Values estimated by a neural network for real and hypothetical materials:

ML-DFT (r2SCAN) run on SrAg₄P₂ (No. 166) finished: states at the Fermi level = 0.0601 per eV per atom
ML-r2SCAN+rVV10 run on La₂In₃CaAu₆ (No. 12) finished: states at the Fermi level = 0.496 per eV per atom
ML-DFT (r2SCAN) run on LaPd₁₁In (No. 12) finished: states at the Fermi level = 0.79 per eV per atom
ML-DFT (r2SCAN) run on TaNiCuGa (F-43m) finished: states at the Fermi level = 0.442 per eV per atom